Machine-learning estimates, not calculations

CuAu(101) (P4/mmm) deposited on CdTe(110) (F$\bar{4}$3m)
functional: ML-estimated r²SCAN+rVV10
remark: this method failed a lab check: work of separation
interfacial work of separation: 0.97 J/m²

P3121 IrGe4(10-11) on I4/mmm Pt2Si(100)
functional: ML-estimated r²SCAN+rVV10
interfacial work of separation: 2.25 J/m²

Fd-3m LiZn(100) on P6/mmm YGa2(0001)
functional: ML-estimated r²SCAN+rVV10
interfacial work of separation: 1.88 J/m²

I4/mcm Hf2Si(101) on Pca21 HfO2(100)
functional: ML-estimated r²SCAN+rVV10
remark: this method failed a lab check: work of separation
interfacial work of separation: 2.1 J/m²

Im-3m Mo(110) on P63/mmc Ti3Al(10-10)
functional: ML-estimated r²SCAN+rVV10
interfacial work of separation: 4.56 J/m²

P63mc InN(0001)B on Fm-3m RbI(100)
functional: ML-estimated r²SCAN+rVV10
interfacial work of separation: 0.57 J/m²

MgCu$_2$(110) (Fd$\bar{3}$m) deposited on HoN(100) (Fm$\bar{3}$m)
functional: ML-estimated r²SCAN+rVV10
remark: this method failed a lab check: work of separation
interfacial work of separation: 1.83 J/m²

P6/mmm ThNi2(10-10) on C2/m HgCdO2(11-1)
functional: ML-estimated r²SCAN+rVV10
remark: this method failed a lab check: work of separation
interfacial work of separation: 4.25 J/m²

Pd$_7$Se$_2$(10$\bar{1}$) (P2$_1$/c) deposited on Nb$_3$Pt(100) (Pm$\bar{3}$n)
functional: ML-estimated r²SCAN+rVV10
interfacial work of separation: 4.21 J/m²

NdTe(100) (Fm$\bar{3}$m) deposited on YAg(111) (Pm$\bar{3}$m)
functional: ML-estimated r²SCAN+rVV10
interfacial work of separation: 1.33 J/m²

Ga(010) on Mo2N(001) (anti-anatase structure)
functional: ML-estimated r²SCAN+rVV10
remark: this method has passed no lab check, and failed one on pairs that react
interfacial work of separation: 2.48 J/m²

P-3m1 ZrTe2(0001) on Fm-3m Au(111)
functional: ML-estimated r²SCAN+rVV10
interfacial work of separation: 0.79 J/m²